Surrogate-model predictions

ML-HSE06 gives a magnesium atom occupying a silicon site next to phosphorus substituting for carbon in 3C-SiC in F-43m a binding energy for E_F pinned at mid-gap of 1.14 eV. ML-predicted HSE06 gives the Sn-on-Hf substitution paired with substitutional Mn on the Hf site at nearest-neighbour distance in monoclinic HfO2 in P21/c a binding energy (positive if they attract) (Mn_Hf(-2) + Sn_Hf(0) → Mn_Hf–Sn_Hf(-2)) of 0.09 eV. estimated HSE06 predicts that a complex of C on the O site and a Si_Al substitution in θ-Al2O3 has a E_B (neutral) of 3.98 eV. estimated HSE06 predicts that the Te_N-Ni_i complex in wurtzite GaN in P63mc (remark: shallow levels aren't counted) has a ε(+2/+1) above the valence band maximum of 1.31 eV.